Estimates, from a fitted model

# ML-estimated energy gap [electron-volts]; ML-estimated mean atomic volume [Å³]; ML-estimated highest phonon frequency [cm⁻¹]; ML-estimated enthalpy of formation from the elements [eV/atom]; ML-estimated Debye temperature [K]
NiSi2B2O8 is 5.0, 9.45, 1200, -2.66, 810
Na12Sn8Pb3S25 is 2.0, 23.6, 340, -0.86, 240
Bi2Te0.81S2.19 is 0.40, 27.9, 240, -0.28, 180
BiAu0.4K0.6Br6 is 1.6, 34.5, 240, -0.73, 110
Sb2Se1.6S1.4 is 1.3, 25.7, 290, -0.27, 190
Li3MnCrO8 is 1.6, 11.46, 960, -1.84, 440
NaCeO3 is 3.2, 14.13, 610, -3.00, 390
K2IBi0.1Sb0.9Br6 is 1.7, 36.3, 230, -1.12, 120
LaAgTeS is 1.8, 26.5, 240, -1.44, 210
NaAg(PO3)2 is 4.4, 13.13, 1200, -2.16, 360
Li5Y3TaP9O32 is 5.6, 12.65, 1200, -2.87, 470
Ba0.9Sr0.1O is 4.2, 20.8, 270, -2.87, 290
ordered Al0.5In0.5Tl3Te5 is 0.64, 33.9, 290, -0.30, 120
C6H4O5P0.98As0.02W is 2.1, 12.47, 3400, -0.70, 270
CoW0.03S0.97O4 is 3.9, 11.48, 1300, -1.55, 480
K3TlSn3Se8 is 1.8, 30.9, 250, -0.77, 150
Mg0.784Zn0.016In2.1Ag0.1Te4 is 1.2, 34.4, 260, -0.55, 170
Hf2Eu4ZnAg4S11 is 1.8, 22.0, 320, -1.53, 230
Be3Ta2Se9 is 1.2, 21.9, 540, -0.80, 210
Na1.8Rb0.2KSb is 1.1, 30.8, 160, -0.55, 230
Ba2V3Se5O18 is 2.4, 14.74, 940, -1.87, 300
SrAs2Fe2O8 [P2_1/c, no. 14] is 2.5, 13.27, 920, -1.91, 380
YSiAgS3.3O0.7 [P2_1/c, no. 14] is 3.1, 19.90, 690, -1.55, 290
Zn0.94Mg0.06TiN2 is 2.5, 11.83, 770, -1.05, 520
CrSb2Nb2O11 is 2.4, 11.75, 910, -2.27, 520
BaZr0.3C0.7O3 is 5.2, 14.80, 1500, -2.87, 350
Te1.59MoSe0.41 is 1.1, 24.0, 310, -0.40, 210
Zn0.97Hg0.03PS3 is 3.3, 20.3, 580, -0.58, 250
LiSb3PbSe6 is 0.9, 26.3, 260, -0.43, 180
Ho4GaBiO9 is 3.6, 14.08, 720, -3.13, 360
BiCu2AsS4 [Pnma, no. 62] is 1.2, 20.6, 360, -0.30, 260
K3TlS3 [R3c, no. 161] is 2.2, 30.5, 320, -1.00, 180